Approximate values from a learned model for possibly hypothetical materials (not first-principles results).

Formula & Theory & ΔG$_{seg}$ at grain boundaries [eV] \\
\hline
Bi in Ni at 900 K & ML-r2SCAN & -1.13 \\
iridium in ruthenium at 850 K & ML-r2SCAN & -0.15 \\
bismuth in copper at 850 K & ML-r2SCAN & -1.01 \\
germanium in copper at 500 K & ML-r2SCAN & -0.39 \\
thallium in silver at 600 K & ML-r2SCAN & -0.24 \\
carbon in nickel at 850 K & ML-r2SCAN & -0.79 \\
niobium in iridium at 500 K & ML-r2SCAN & -0.35 \\
technetium in ruthenium at 550 K & ML-r2SCAN & -0.09 \\
tantalum in tungsten at 550 K & ML-r2SCAN & -0.22 \\
hydrogen in silver at 900 K & ML-r2SCAN & 0.01 \\
oxygen in aluminum at 800 K & ML-r2SCAN & -0.30 \\
manganese in molybdenum at 550 K & ML-r2SCAN & -0.40 \\
beryllium in aluminum at 400 K & ML-r2SCAN & -0.39 \\
thallium in palladium at 450 K & ML-r2SCAN & -0.29 \\
oxygen in cobalt at 700 K & ML-r2SCAN & -1.01 \\
thallium in aluminum at 650 K & ML-r2SCAN & -0.75 \\